ML-r2SCAN+rVV10 with HSE06 band edges gives the NbO2(100)/SnO2(101) heterojunction a valence band offset of NbO2 with respect to SnO2 of 2.50 eV. ML-r²SCAN gives a crystalline Hf3TiN4/amorphous HfSiO4 gate stack (remark: a learned potential made the glass) an unrelaxed Wad of 0.92 J/m². ML-HSE gives Y(SiO3)F (P-62c) a predicted VBM–CBM gap of 7.00 eV. ML-r2SCAN with HSE06 band edges gives Ce on Zn's site in MgZn3S4 (P-43m) (in the growth that favours it most) (remark: further charges may be stable) a formation energy ΔEf with the Fermi level at the center of the bandgap of 1.50 eV. ML-r²SCAN predicts that melt-quenched amorphous Ti45Co37B12Al6 (remark: a learned potential made the glass; the modulus is about 15% above a fully relaxed glass's) has an E of 139 GPa. ML-r2SCAN+rVV10 predicts that Na10Ge11Bi8PbSe30 (R-3) has a CBM effective mass of 0.33 m0. ML-r2SCAN with HSE06 band edges gives Si(111) covered by Ta2B, with W segregation (remark: this method failed a lab check) a Schottky barrier height for electrons of 0.47 eV. ML-HSE06+SOC predicts that Zn0.4375Cd0.5625Se/In0.25Ga0.75Sb on InP(001) (remark: this method failed a lab check) has a conduction band offset of In0.25Ga0.75Sb with respect to Zn0.4375Cd0.5625Se of 0.50 eV. ML-r²SCAN gives glassy 91.9TiO2-8.1Ga2O3 (mol%) (remark: a learned potential made the glass) a static k value of 27.7. ML-r²SCAN gives calcium nickel antimonide (Ca2NiSb2) (C2/m) an E_form of -0.84 eV/atom. ML-HSE predicts that an Al dopant on a Be site (AlBe) in Be2(SO4)(OH)2 (C2/c) (remark: further charges may be stable) has an E(+/0) - E_VBM of 6.11 eV. an ML model of the study of a defect (r2SCAN+rVV10, against HSE06's band edges) gives interstitial H in AgIn3As2Te2 (P-4m2) (remark: further charges may be stable) a defect formation energy for a midgap Fermi level, minimized over the allowed atomic chemical potentials of 1.41 eV. ML-r²SCAN predicts that amorphous Co36Fe23Ge26Ni15 (remark: a learned potential made the glass) has a density (d) of 8.41 g cm⁻³. ML-r2SCAN+rVV10 gives SbS2F6 (R-3m) a shear modulus of 7.8 GPa. ML-r2SCAN with HSE06 band edges predicts that Pr on Li's site in LiSi2N3 (Cmc21) (remark: further charges may be stable; 4f levels left out) has an E(0/−) - E_VBM of 5.42 eV. an ML model of the study of adsorption in HSE06+D4 (starting from r2SCAN's structures) predicts that the (112) Fe5Si2B surface (I4/mmm) has a ΔE_ads of O (HSE06-D4) of -0.80 eV. ML-r²SCAN predicts that a (11-20)-oriented surface of magnesium aluminum carbide (MgAl2C2) (P3m1) has a surface energy γ of 2.02 J/m². ML-r²SCAN gives intermetallic V2Rh3Ir3 (Amm2) a bulk modulus of 314 GPa. ML-r2SCAN+U predicts that HfPO4 (I41md) has a CBM effective mass of 1.80 m0. ML-r²SCAN predicts that hafnium tantalum silicide (HfTa2Si3) (P6_3/mmc) has a predicted VBM–CBM gap of 0.00 eV. ML-r2SCAN+rVV10 gives CaMg7Cd7TeS14 (P-1) a static dielectric constant κ of 10.1. ML-r²SCAN predicts that Al8Sb7P (F-43m) has an effective mass (holes) of 0.42 m0. an ML model of a learned potential predicts that glassy Ge44Ga56 has a mass per unit volume of 4.83 g cm⁻³. ML-r2SCAN+rVV10 gives glassy 56HfO2-40ZrO2-4BaO (mol%) (remark: a learned potential made the glass) an E of 137 GPa. ML-r²SCAN predicts that rhodium tungsten oxide (Rh6WO12) (R-3) has a shear modulus of 90 GPa. ML-r²SCAN gives ZnSe(001) covered by RhO2 an interfacial energy of -0.43 J/m². ML-r²SCAN gives intermetallic TiTaCr4 (F-43m) a free-carrier plasma frequency of 4.50 eV. ML-r²SCAN predicts that Y2Co6Si14Au5 (R-3m) has a ρ(300 K) of 33.7 uOhm cm. ML-r²SCAN predicts that RbF3 (Im-3) has a CBM effective mass of 11.1 m0. ML-r²SCAN predicts that a neutral Ni vacancy in RhNiP (P-62m) (Ni-rich) has a formation energy E_f of 0.71 eV. ML-r2SCAN+rVV10 with HSE06 band edges predicts that a N dopant on a S site (NS) in HgIn4P4S (R3m) (in the growth that favours it most) (remark: further charges may be stable) has a formation energy ΔEf with the Fermi level at the center of the bandgap of 3.24 eV. ML-r²SCAN predicts that a neutral missing Pb atom (VPb) in intermetallic CoPb (P6_3/mmc) (Pb-rich) has a formation energy E_f of 1.43 eV.